Values estimated by a neural network for possibly hypothetical materials (not simulated directly)

We ran ML-r2SCAN with HSE06's shift on glassy HfAlOxNy (Hf:Al = 88:12, O:N = 65:35) (remark: a learned potential made the glass; this method failed a lab check) and found that its predicted Tauc gap is 3.60 eV.

We ran ML-r2SCAN with HSE06's shift on amorphous Zr48Au39Si13 oxide (remark: a learned potential made the glass; this method failed a lab check) and found that its predicted Tauc gap is 3.85 eV.

When glassy In0.51Sn0.32W0.17O1.915 is calculated with ML-r2SCAN with HSE06's shift (remark: a learned potential made the glass; this method failed a lab check), the predicted Tauc gap is 3.14 eV.

We ran ML-r2SCAN with HSE06's shift on glassy Bi5Ge28Se55Te12 (remark: a learned potential made the glass; this method failed a lab check) and found that its predicted Tauc gap is 1.30 eV.